Output of a DFT surrogate for real and hypothetical materials (not calculations).

Compound, Symmetry, Theory, Result
RuCaLaBaO₆, "Pc, no. 7", "ML-HSE06, on the structure from r2SCAN", electronic permittivity 4.74
BeCdSeS, "Cc, no. 9", ML-HSE06, estimated band gap 3.09 eV